The ML-estimated thermal conductivity k of RbS₂Tl₃ (P2₁/c) is roughly 0.0050 W/(cm K).
The ML-estimated thermal conductivity k of NdOSbSe₂ is roughly 0.0253 W/(cm K).
The ML-estimated thermal conductivity k of Nd₀.₃Y₀.₇CoO₂.₉₉₂ (R3̄c) is roughly 0.0406 W/(cm K).
The ML-estimated thermal conductivity k of Tl3Te3As is roughly 0.00324 W/(cm K).
The ML-estimated thermal conductivity k of GdISe is roughly 0.0171 W/(cm K).
The ML-estimated thermal conductivity k of CdF is roughly 0.051 W/(cm K).
The ML-estimated thermal conductivity k of La₀.₁₆Gd₀.₈₄ is roughly 0.090 W/(cm K).
The ML-estimated thermal conductivity k of Rb₀.₁₅Cs₀.₈₅I (Pm3̄m) is roughly 0.0059 W/(cm K).